{"formula": "Na2V2CuOsO9", "sg": "C2/c, #15", "xc": "ML-r²SCAN+U+rVV10", "electron band mass [m0]": 6.0}